Approximate values: calculated results with some random noise added.

With the approximate HSE06 functional, the binding energy for neutral pair from neutral constituents (> 0 is attractive) for Ge on Zr's site next to interstitial F in monoclinic ZrO2 (P21/c) (remark: Ge_Zr–F_i can rearrange into a lower defect; the host may rearrange around F_i(0); F_i can rearrange into a lower defect) works out to 1.0 eV.
For a defect pair of C substituting for B and S substituting for N in boron nitride (BN) (F-43m) (remark: C_B–S_N(0) can rearrange into a lower defect; C_B–S_N can rearrange into a lower defect), the binding energy for neutral pair from neutral constituents (> 0 is attractive) at the approximate HSE06 level of theory is about 1.99 eV.
With approximate HSE06, the binding energy for neutral pair from neutral constituents (> 0 is attractive) for a defect pair of Mg substituting for Ga and a vacancy on the O sublattice in beta-gallium(III) oxide (C2/m) is about 2.00 eV.
Method: approximate HSE06; property: binding energy for neutral pair from neutral constituents (> 0 is attractive); structure: a defect pair of C substituting for N and Ti substituting for Al in wurtzite aluminum nitride (P6_3mc); value: 3.34 eV.
The binding energy for neutral pair from neutral constituents (> 0 is attractive) for Al on Hf's site next to La on Hf's site in monoclinic HfO2 (P21/c) (remark: the host may rearrange around Al_Hf–La_Hf(0)), according to approximate HSE06, is 1.69 eV.
Approximate HSE06 | P on Si's site next to S on O's site in alpha-quartz SiO2 (P3221) | binding energy for neutral pair from neutral constituents (> 0 is attractive) | 0.8 eV
System: a defect pair of Si at a substitutional site and Sn at a substitutional site in carbon (C) (Fd-3m); functional: approximate HSE06; binding energy for neutral pair from neutral constituents (> 0 is attractive): about -2.9 eV.
Note that the approximate HSE06 binding energy for neutral pair from neutral constituents (> 0 is attractive) for Ag on Zn's site next to interstitial Zn in wurtzite ZnO (P63mc) is about 2.77 eV.
Note on a defect pair of Al substituting for Zn and a vacancy on the Ga sublattice in IGZO (InGaZnO4) (P2/m, ordered arrangement of the alloy atoms) (remark: Al_Zn–v_Ga can rearrange into a lower defect; the host may rearrange around v_Ga(0); v_Ga can rearrange into a lower defect): binding energy for neutral pair from neutral constituents (> 0 is attractive) with approximate HSE06 is 2.18 eV.
The binding energy for neutral pair from neutral constituents (> 0 is attractive) that approximate HSE06 assigns to a defect pair of Sc substituting for Zr and a vacancy on the O sublattice in monoclinic zirconium dioxide (P2_1/c) is about 3.60 eV.
